Task: estimate the ML-DFT-PBEsol result for InMo$_2$N$_3$ (P2$_1$, no. 4).
Answer: resistivity ρ at 300 K 54 μΩ·cm

Q: What does ML-DFT (r2SCAN) give for the (10-10) surface of Li2GeS3 (P61)?
A: The ionization energy is 6.00 eV.